Estimates, from a fitted model

Table. ML-estimated energy gap [eV].
NdICrO6 = 2.39
In2Tl(AsO4)3 = 3.07
HfAg2PbS4 = 1.44
C5H6S7Y = 3.20
BaCu2Ca0.18Sn0.82S4 = 2.00
In4C3O12 = 4.36
Zn0.73Mn0.27Ga2Se4 = 2.41
HgAl4Sb4S = 1.22
Ag6PS5I = 1.98
BrS4Sb2Y (P4/mmm) = 1.63
Sn0.97Ti0.03O2 = 3.89
Na3AgSn3Se8 = 1.76
Tl2TiI6 = 1.23
RbSnAs = 0.59
Ba3In2Sb4 = 0.53
CsHoSrS3 = 3.73
Mg0.1Zn0.9Se = 2.77
AlAs3F18 = 7.71
ScNb2NO5 = 2.52
Cs2Sb0.8Nb3.2O11 (Pnna) = 3.47
InGa0.96Al0.04Zn2O5 = 3.22
Cu0.03C0.97O2 = 4.16
Lu0.25Tm0.75VO4 = 3.65
TaPO (C2/m) = 0.74
Na2SmP2S7 = 2.76
RbF0.3P0.7Se6 = 2.05
La2TlCrWO8 = 2.12
SrCeAgS3 = 2.11
BaCeKS3 = 2.53
Ca0.01Ag0.99F (Fm-3m) = 2.86
Cs0.2Rb2NbAg0.8S4 = 2.58
Na0.5GePb1.4Ba0.35S4 = 2.11